All results below come from a machine-learned surrogate that estimates what the named method would give; none is a calculation or measurement. Some random noise has been added.

In the surrogate r2SCAN meta-GGA description of Ir(111) deposited over C at 3.8 atoms per nm² on Pd₂Si(112̄1) (remark: not checked against measurements), the work of separation (relaxed separated slabs minus the joined interface, per unit area, with the impurity on its preferred side) is about 2.6 J/m2.
In this work, the separation energy per unit area (after relaxation, impurity kept on the side that minimizes the energy) for Mo(110) in contact with Sr-ended SrHfO₃(010) across an interface containing Cl at 0.33 monolayer coverage (remark: not checked against measurements) at the surrogate r2SCAN meta-GGA level is about 0.2 J/m2.
Method: surrogate r2SCAN meta-GGA; property: interfacial work of separation (both surfaces relaxed, impurity retained by the one that binds it more strongly); structure: the interface between Ru(0001) and YF₃(001) containing Mn at an areal density of 8.0 nm^-2 (remark: not checked against measurements); value: 1.0 J/m2.
If you need the relaxed separation work for the Ti(0001)-on-CaF₂(111) interface carrying 5.6 atoms of S per square nanometre (remark: this method failed a lab check: a work of adhesion's change between two substrates), surrogate r2SCAN+rVV10 gives about 0.6 J/m2.
If you need the relaxed separation work for Nb(110) bonded to V₂C(111) with 0.58 ML of S in between (remark: not checked against measurements), surrogate r2SCAN meta-GGA gives 2.0 J/m2.
For Au(111) on baddeleyite-type ZrO₂(001) with a sheet density of 1.3e15 Cl atoms per cm² trapped beneath the film (remark: this method failed a lab check: a work of adhesion's change between two substrates), we find the surrogate r2SCAN+rVV10 interfacial work of separation to be 0.83 J/m2.
The entry for ThO₂(111) covered first with 7.4e14 atoms/cm² of B and then with Co(0001) (remark: not checked against measurements) records the surrogate r2SCAN meta-GGA work of separation (relaxed, with the impurity staying on whichever surface gives the lower energy) as about 1.8 J/m2.
With exchange and correlation described by surrogate r2SCAN+rVV10, the relaxed work of separation (cost per unit area of detaching the film, with the impurity on the more favourable face) for Pd(111) on BeO(101̄0) with 11.4 atoms of B per square nanometre where the two meet (remark: this method failed a lab check: a work of adhesion's change between two substrates) is 0.6 J/m2.
For the work of separation (relaxed, with the impurity staying on whichever surface gives the lower energy) of the Rh(001)/polar orthorhombic hafnia-type HfO₂(100) junction incorporating 1.2e15 Al atoms per square centimetre (remark: this method failed a lab check: a work of adhesion's change between two substrates), surrogate r2SCAN+rVV10 yields 2.47 J/m2.
Here the relaxed film-substrate work of separation for Ru(0001) on PbO(001) with 13.7 atoms/nm² of S where the two meet (remark: this method failed a lab check: a work of adhesion's change between two substrates) is given by surrogate r2SCAN+rVV10 as 0.27 J/m2.
Next is the Al(111)/Li₂O(111) junction incorporating an amount of H equivalent to 1/3 ML (remark: not checked against measurements), where surrogate r2SCAN meta-GGA puts the impurity-modified work of separation at 0.43 J/m2.
The work of separation (relaxed separated slabs minus the joined interface, per unit area, with the impurity on its preferred side) that surrogate r2SCAN+rVV10 assigns to La(001) bonded to GaN(112̄0) with C at an areal density of 13.2 nm^-2 in between (remark: this method failed its lab check) is about 1.34 J/m2.
Property: relaxed separation work; system: the interface between V(110) and LaAlO₃(112̄0) containing C at an areal density of 13.6 nm^-2 (remark: not checked against measurements); surrogate r2SCAN meta-GGA value: 0.92 J/m2.
Property: relaxed separation work; system: Os(0001)/ZnO(101̄0) with 11.9 C atoms per square nanometre between film and substrate (remark: not checked against measurements); surrogate r2SCAN meta-GGA value: 1.1 J/m2.
